# Approximate values from a learned model for real and hypothetical materials

Calculations on the NaNbO₃–KSb₀.₇₅Ta₀.₂₅O₃ heterointerface, coherently strained to (001)-oriented AgTaO₃ with an ML model of a dielectric-dependent hybrid + spin-orbit coupling (remark: this method failed a lab check) yield a conduction band offset (KTa₀.₂₅Sb₀.₇₅O₃ relative to NaNbO₃) of -0.5 eV.
With an ML model of a dielectric-dependent hybrid + spin-orbit coupling, we obtain for the YScO₃–CaSnO₃ heterointerface, coherently strained to (001)-oriented KNbO₃ (remark: this method failed a lab check) a conduction band offset (CaSnO₃ relative to YScO₃) of -2.6 eV.
Calculations on the AgNbO₃–Sr₀.₅Ba₀.₅ZrO₃ heterointerface, coherently strained to (001)-oriented KNbO₃ with an ML model of a dielectric-dependent hybrid + spin-orbit coupling (remark: this method failed a lab check) yield a conduction band offset (Ba₀.₅Sr₀.₅ZrO₃ relative to AgNbO₃) of 2.2 eV.
With an ML model of a dielectric-dependent hybrid + spin-orbit coupling, we obtain for the β-Ga₁.₇₅In₀.₂₅O₃–β-Ga₁.₅In₀.₅O₃ heterointerface, coherently strained to (010)-oriented β-Al₀.₂₅In₀.₂₅Ga₁.₅O₃ (remark: this method failed a lab check) a conduction band offset (β-In₀.₅Ga₁.₅O₃ relative to β-In₀.₂₅Ga₁.₇₅O₃) of -0.2 eV.
Calculations on the SrSn₀.₅Zr₀.₅O₃–KNbO₃ heterointerface, coherently strained to (001)-oriented KNbO₃ with an ML model of a dielectric-dependent hybrid + spin-orbit coupling (remark: this method failed a lab check) yield a conduction band offset (KNbO₃ relative to SrZr₀.₅Sn₀.₅O₃) of -3.3 eV.
Calculations on the β-AlGaO₃–β-In₀.₂₅Al₀.₇₅GaO₃ heterointerface, coherently strained to (001)-oriented β-Al₁.₅In₀.₂₅Ga₀.₂₅O₃ with an ML model of a dielectric-dependent hybrid + spin-orbit coupling (remark: this method failed a lab check) yield a conduction band offset (β-Al₀.₇₅In₀.₂₅GaO₃ relative to β-AlGaO₃) of -0.5 eV.
Calculations on La0.5Y0.5ScO3/La0.5Y0.5GaO3 on K0.5Ag0.5Ta0.25Sb0.75O3(001) with an ML model of a dielectric-dependent hybrid + spin-orbit coupling (remark: this method failed a lab check) yield a conduction band offset (La₀.₅Y₀.₅GaO₃ relative to La₀.₅Y₀.₅ScO₃) of -0.6 eV.
With an ML model of a dielectric-dependent hybrid + spin-orbit coupling, we obtain for Sr0.5Pb0.5SnO3/SrZrO3 on AcInO3(001) (remark: this method failed a lab check) a conduction band offset (SrZrO₃ relative to Sr₀.₅Pb₀.₅SnO₃) of 1.9 eV.
Calculations on the β-AlGa₀.₅In₀.₅O₃–β-Ga₁.₂₅Al₀.₇₅O₃ heterointerface, coherently strained to (2̄01)-oriented β-Al₁.₅Ga₀.₅O₃ with an ML model of a dielectric-dependent hybrid + spin-orbit coupling (remark: this method failed a lab check) yield a conduction band offset (β-Al₀.₇₅Ga₁.₂₅O₃ relative to β-AlIn₀.₅Ga₀.₅O₃) of 0.5 eV.
With an ML model of a dielectric-dependent hybrid + spin-orbit coupling, we obtain for the KTaO₃–NaNbO₃ heterointerface, coherently strained to (001)-oriented Sr₀.₅Pb₀.₅Zr₀.₂₅Ti₀.₇₅O₃ (remark: this method failed a lab check) a conduction band offset (NaNbO₃ relative to KTaO₃) of -0.4 eV.
Calculations on the BaGe₀.₅Ti₀.₅O₃–YLuO₃ heterointerface, coherently strained to (001)-oriented SrTiO₃ with an ML model of a dielectric-dependent hybrid + spin-orbit coupling (remark: this method failed a lab check) yield a conduction band offset (YLuO₃ relative to BaTi₀.₅Ge₀.₅O₃) of 2.5 eV.
With an ML model of a dielectric-dependent hybrid + spin-orbit coupling, we obtain for the β-Ga₁.₅Al₀.₅O₃–β-AlGa₀.₅In₀.₅O₃ heterointerface, coherently strained to (010)-oriented β-Ga₂O₃ (remark: this method failed a lab check) a conduction band offset (β-AlIn₀.₅Ga₀.₅O₃ relative to β-Al₀.₅Ga₁.₅O₃) of -0.4 eV.
Calculations on PbTi0.25Ge0.75O3/La0.5Bi0.5AlO3 on BaTiO3(001) with an ML model of a dielectric-dependent hybrid + spin-orbit coupling (remark: this method failed a lab check) yield a conduction band offset (La₀.₅Bi₀.₅AlO₃ relative to PbTi₀.₂₅Ge₀.₇₅O₃) of 0.9 eV.
Calculations on the BaTiO₃–Sr₀.₅Ba₀.₅ZrO₃ heterointerface, coherently strained to (001)-oriented KTaO₃ with an ML model of a dielectric-dependent hybrid + spin-orbit coupling (remark: this method failed a lab check) yield a conduction band offset (Ba₀.₅Sr₀.₅ZrO₃ relative to BaTiO₃) of 1.6 eV.
Calculations on β-Al0.75In0.25GaO3/β-Al1.25In0.5Ga0.25O3 on β-Al0.75Ga1.25O3(−201) with an ML model of a dielectric-dependent hybrid + spin-orbit coupling (remark: this method failed a lab check) yield a conduction band offset (β-Al₁.₂₅In₀.₅Ga₀.₂₅O₃ relative to β-Al₀.₇₅In₀.₂₅GaO₃) of 0.1 eV.
With an ML model of a dielectric-dependent hybrid + spin-orbit coupling, we obtain for KNbO3/AgTaO3 on K0.5Na0.5TaO3(001) (remark: this method failed a lab check) a conduction band offset (AgTaO₃ relative to KNbO₃) of 0.8 eV.
Calculations on the Bi₀.₅Y₀.₅GaO₃–AgNbO₃ heterointerface, coherently strained to (001)-oriented KNbO₃ with an ML model of a dielectric-dependent hybrid + spin-orbit coupling (remark: this method failed a lab check) yield a conduction band offset (AgNbO₃ relative to Y₀.₅Bi₀.₅GaO₃) of -2.0 eV.
Calculations on β-In0.25Ga1.75O3/β-AlIn0.5Ga0.5O3 on β-Al0.75In0.25GaO3(010) with an ML model of a dielectric-dependent hybrid + spin-orbit coupling (remark: this method failed a lab check) yield a conduction band offset (β-AlIn₀.₅Ga₀.₅O₃ relative to β-In₀.₂₅Ga₁.₇₅O₃) of 0.3 eV.
With an ML model of a dielectric-dependent hybrid + spin-orbit coupling, we obtain for the β-Ga₀.₇₅Al₁.₂₅O₃–β-In₀.₅Y₁.₅O₃ heterointerface, coherently strained to (010)-oriented β-Ga₂O₃ (remark: this method failed a lab check) a conduction band offset (β-Y₁.₅In₀.₅O₃ relative to β-Al₁.₂₅Ga₀.₇₅O₃) of -0.1 eV.
With an ML model of a dielectric-dependent hybrid + spin-orbit coupling, we obtain for the Bi₀.₅La₀.₅ScO₃–PbTi₀.₅Sn₀.₅O₃ heterointerface, coherently strained to (001)-oriented Ba₀.₅Sr₀.₅Hf₀.₂₅Sn₀.₇₅O₃ (remark: this method failed a lab check) a conduction band offset (PbSn₀.₅Ti₀.₅O₃ relative to La₀.₅Bi₀.₅ScO₃) of -0.6 eV.
Calculations on the LaGaO₃–LaIn₀.₅Ga₀.₅O₃ heterointerface, coherently strained to (001)-oriented KTa₀.₅Sb₀.₅O₃ with an ML model of a dielectric-dependent hybrid + spin-orbit coupling (remark: this method failed a lab check) yield a conduction band offset (LaGa₀.₅In₀.₅O₃ relative to LaGaO₃) of -0.3 eV.
With an ML model of a dielectric-dependent hybrid + spin-orbit coupling, we obtain for the SrTi₀.₅Sn₀.₅O₃–Ca₀.₅Sr₀.₅ZrO₃ heterointerface, coherently strained to (001)-oriented LaScO₃ (remark: this method failed a lab check) a conduction band offset (Sr₀.₅Ca₀.₅ZrO₃ relative to SrSn₀.₅Ti₀.₅O₃) of 0.8 eV.
Calculations on the β-Ga₁.₇₅Al₀.₂₅O₃–β-Al₀.₂₅In₀.₅Ga₁.₂₅O₃ heterointerface, coherently strained to (2̄01)-oriented β-Al₀.₅Ga₁.₅O₃ with an ML model of a dielectric-dependent hybrid + spin-orbit coupling (remark: this method failed a lab check) yield a conduction band offset (β-Al₀.₂₅In₀.₅Ga₁.₂₅O₃ relative to β-Al₀.₂₅Ga₁.₇₅O₃) of -0.3 eV.
With an ML model of a dielectric-dependent hybrid + spin-orbit coupling, we obtain for the β-Ga₀.₇₅Al₁.₂₅O₃–β-In₀.₂₅Al₀.₇₅GaO₃ heterointerface, coherently strained to (001)-oriented β-Ga₂O₃ (remark: this method failed a lab check) a conduction band offset (β-Al₀.₇₅In₀.₂₅GaO₃ relative to β-Al₁.₂₅Ga₀.₇₅O₃) of -0.7 eV.